Surrogate-model predictions

According to ML-HSE06, a nearest-neighbor Mg_{Hf}–K_{i} pair in orthorhombic HfO2 in Pca21 (remark: shallow levels aren't counted) has a (+1/-1) defect level above the top of the valence band of 1.02 eV. At the ML-HSE06 level, a nearest-neighbor B_{Y}–F_{i} pair in cubic Y2O3 in Ia-3 (remark: shallow levels aren't counted) shows a (0/-1) defect level above the top of the valence band of 1.61 eV. At the ML-HSE06 level, Fe on Zn's site next to interstitial Cl in zinc-blende ZnSe in F-43m (remark: shallow levels aren't counted) shows a (0/-1) defect level above the top of the valence band of 0.9 eV. At the ML-estimated HSE06 level, Sb on Si's site next to Zr on Si's site in alpha-quartz SiO2 in P3221 (remark: shallow levels aren't counted) shows a (+1/-1) defect level above the top of the valence band of 4.53 eV. At the ML-HSE06 level, a nearest-neighbor Ge_{Al}–P_{Al} pair in AlN (remark: shallow levels aren't counted) shows a (-1/-3) defect level above the top of the valence band of 5.31 eV. According to ML-predicted HSE06, Ca on Be's site next to Mg on Be's site in wurtzite BeO in P63mc (remark: shallow levels aren't counted) has a (+1/0) defect level above the top of the valence band of 0.79 eV. According to ML-HSE06, a nearest-neighbor Ge_{Zn}–Ti_{Zn} pair in ZnTe (remark: shallow levels aren't counted) has a (+2/0) defect level above the top of the valence band of 0.86 eV. According to ML-predicted HSE06, a nearest-neighbor Ta_{Al}–V_{Al} pair in α-Al2O3 in R-3c (remark: shallow levels aren't counted) has a (0/-1) defect level above the top of the valence band of 1.23 eV. At the ML-estimated HSE06 level, a nearest-neighbor Si_{Hf}–W_{Si} pair in tetragonal HfSiO4 in I41/amd (remark: shallow levels aren't counted) shows a (-1/-2) defect level above the top of the valence band of 5.39 eV. At the surrogate HSE06 level, a nearest-neighbor Ba_{Ga}–V_{Ga} pair in GaN (remark: shallow levels aren't counted) shows a (-1/-2) defect level above the top of the valence band of 2.2 eV. At the estimated HSE06 level, a nearest-neighbor Cu_{Ga}–Sr_{Ga} pair in beta-Ga2O3 (remark: shallow levels aren't counted) shows a (+1/0) defect level above the top of the valence band of 0.66 eV. At the ML-predicted HSE06 level, a nearest-neighbor Se_{O}–Si_{Al} pair in rhombohedral LaAlO3 in R-3c (remark: shallow levels aren't counted) shows a (+5/+3) defect level above the top of the valence band of 0.48 eV. At the ML-estimated HSE06 level, a nearest-neighbor Ga_{S}–Cl_{i} pair in 2H-WS2 in P63/mmc (remark: shallow levels aren't counted) shows a (+1/0) defect level above the top of the valence band of 0.22 eV. At the ML-HSE06 level, a nearest-neighbor Sb_{Zn}–Y_{Zn} pair in zincblende ZnS in F-43m (remark: shallow levels aren't counted) shows a (+2/+1) defect level above the top of the valence band of 2.01 eV. At the surrogate HSE06 level, a nearest-neighbor Zr_{Mo}–Zr_{Mo} pair in 2H-MoS2 in P63/mmc (remark: shallow levels aren't counted) shows a (-3/-4) defect level above the top of the valence band of 0.73 eV. At the ML-predicted HSE06 level, Al on C's site next to B on C's site in 4H-SiC in P63mc (remark: shallow levels aren't counted) shows a (-1/-2) defect level above the top of the valence band of 2.27 eV. According to estimated HSE06, a nearest-neighbor P_{Ga}–Ta_{Ga} pair in GaAs (remark: shallow levels aren't counted) has a (+2/+1) defect level above the top of the valence band of 0.73 eV. According to ML-estimated HSE06, a nearest-neighbor Se_{N}–Zr_{Si} pair in β-Si3N4 (remark: shallow levels aren't counted) has a (-2/-3) defect level above the top of the valence band of 5.6 eV. According to surrogate HSE06, F on O's site next to Fe on Zr's site in monoclinic ZrO2 in P21/c (remark: shallow levels aren't counted) has a (+1/0) defect level above the top of the valence band of 0.97 eV. At the ML-predicted HSE06 level, a nearest-neighbor C_{O}–Ni_{i} pair in hexagonal La2O3 in P-3m1 (remark: shallow levels aren't counted) shows a (+1/0) defect level above the top of the valence band of 2.96 eV. According to ML-estimated HSE06, Ga on Hf's site next to Si on Zr's site in HfZrO4 in Pc (an ordered alloy) (remark: shallow levels aren't counted) has a (-1/-3) defect level above the top of the valence band of 5.19 eV. According to ML-HSE06, a nearest-neighbor Li_{Ti}–V_{Ti} pair in anatase (TiO2) (remark: shallow levels aren't counted) has a (+1/0) defect level above the top of the valence band of 1.1 eV. At the surrogate HSE06 level, a nearest-neighbor Ge_{W}–Nb_{W} pair in 2H-WSe2 (remark: shallow levels aren't counted) shows a (-1/-2) defect level above the top of the valence band of 0.82 eV. At the ML-predicted HSE06 level, a nearest-neighbor V_{In}–Na_{i} pair in InP (remark: shallow levels aren't counted) shows a (+1/0) defect level above the top of the valence band of 0.19 eV.